These calculated values have been blurred a little, so none is exact

Within approximate HSE06, a Mg–S defect pair (Mg_Hf–S_O) in monoclinic HfO2 is found to have an association energy (energy cost of separating the pair) for Mg_Hf^{-2} + S_O^{+4} -> (Mg_Hf–S_O)^{+2} of 4.09 eV. Within approximate HSE06, Hf on Al's site next to a vacancy of O in α-Al2O3 (R-3c) is found to have an association energy (energy cost of separating the pair) for EF = Ev + Eg/2 of 0.52 eV. A Nb–vacancy defect pair (Nb_W–Vac_W) in 2H-WS2 was studied in approximate HSE06, where its association energy (energy cost of separating the pair) for Nb_W^{-1} + Vac_W^{0} -> (Nb_W–Vac_W)^{-1} equals 0.39 eV. Within approximate HSE06, a C–vacancy defect pair (C_O–Vac_O) in beta-Ga2O3 (No. 12) is found to have a transition level (0/-2) above Ev of 3.78 eV. A F–H defect pair (F_O–H_i) in rhombohedral perovskite LaAlO3 was studied in approximate HSE06, where its association energy (energy cost of separating the pair) for F_O^{+1} + H_i^{+1} -> (F_O–H_i)^{+2} equals -0.02 eV. A Ge–O defect pair (Ge_Si–O_i) in 4H-SiC was studied in approximate HSE06, where its association energy (energy cost of separating the pair) for Ge_Si^{0} + O_i^{0} -> (Ge_Si–O_i)^{0} equals 0.01 eV. Within approximate HSE06, W on Hf's site next to Y on Hf's site in HfZrO4 (Pc) (an ordered alloy) (remark: some electrons of W_Hf–Y_Hf(-4) may be the host's own; some electrons of W_Hf–Y_Hf(-5) may be the host's own; W_Hf–Y_Hf(-5) may not be converged) is found to have a transition level (-4/-5) above Ev of 5.41 eV. Within approximate HSE06, an Al–Si defect pair (Al_Si–Si_i) in Si (remark: Al_Si–Si_i(+2) has rearranged away from the named sites; Al_Si–Si_i(+1) has rearranged away from the named sites) is found to have a double donor level (+2/+1) above Ev of 0.48 eV.